| Formula | Functional | Remark | Ideal work of separation [J/m^2] |
|---|---|---|---|
| CuAlO2 (01−12) (delafossite type)–TiAl (101) interface | ML-r2SCAN+rVV10 | this method failed a lab check | 1.85 |
| SiO2 (100) (rutile structure)–CuZn (110) interface | ML-r2SCAN+rVV10 | this method failed a lab check | 0.30 |